Calculated results with some random noise added

GaN (gallium nitride), F–Ge defect pair (F_i–Ge_Ga) | approximate HSE06 (remark: F_i can rearrange into a lower defect) | binding energy ((Ge_Ga-F_i)[0] from Ge_Ga[+1] + F_i[-1], energy cost of separating the pair): 1.44 eV
o-hafnium oxide in Pca21, #29, Y–Al defect pair (Y_Hf–Al_Hf) | approximate HSE06 (remark: the host may rearrange around Al_Hf–Y_Hf(+1); the host may rearrange around Al_Hf(+1)) | binding energy ((Al_Hf-Y_Hf)[+1] from Al_Hf[+1] + Y_Hf[0], energy cost of separating the pair): 1.07 eV